KCrS4 [P1] by ML-GW (G0W0 from r²SCAN) => estimated energy band gap 2.13 eV